Task: estimate the ML-r2SCAN+U result for a (100)-oriented Cs3ZnF7 surface (space group P4/mbm) (from the bulk band edges).
Answer: EA 5.7 eV

Q: What does ML-r2SCAN give for the (011) surface of BaPbHgO2I2 (space group Cm) (from the bulk band edges)?
A: The EA is 2.9 eV.

Task: estimate the ML-r2SCAN result for the (100) surface of BaCa(CO3)2 (space group Pmc21) (from the bulk band edges).
Answer: EA 0.9 eV

Q: What does ML-r2SCAN give for a (010)-oriented BeGeN2 surface (space group Pna21) (from the bulk band edges)?
A: The EA is 2.2 eV.